# Machine-learning estimates for possibly hypothetical materials (not simulated directly)

BaCuScTe2S (Cmcm, No. 63), copper vacancy (V_Cu) diffusion, ion charge: 1, path: the easiest
functional: ML-HSE06 on a learned potential's paths
activation barrier for hopping: 1.0 eV